Surrogate-model predictions for possibly hypothetical materials (not first-principles results).

- O₃S₄Sr₃Y₂ (P2₁, No. 4), 300 K: ML-r2SCAN meta-GGA κL 2.35 W/(m K)
- Ag₃Ca₂O₄₄P₉Se₂Zr₆ (R3̄c, No. 167), 300 K: ML-r2SCAN meta-GGA κL 0.84 W/(m K)
- InRh₂Sc (Fm3̄m, No. 225): ML-r2SCAN meta-GGA bare intraband plasma frequency ħω_p 2.86 eV
- Ca₂Pd₃Sb₄Ti (P4̄m2, No. 115): ML-r2SCAN meta-GGA ε2 at 1.25 eV excluding the intraband (Drude) term 13.4
- KRbBa4Li2O6 (Ama2): ML-r²SCAN + spin-orbit coupling spin-splitting parameter α of the conduction band 0.0733 eV Å
- Au₅Nb₁₀P₂Rh₃ (P4/mmm, No. 123): ML-r2SCAN meta-GGA ρ 11.5 g cm⁻³
- Ni₈Ru₆Sb₅Si₄ (Cmmm, No. 65): ML-r2SCAN meta-GGA magnetization 0.021 T
- NaO₁₅P₃Pm₂Sn₂ (P1̄, No. 2): ML-r2SCAN meta-GGA spacing of the two lowest CBs 0.91 eV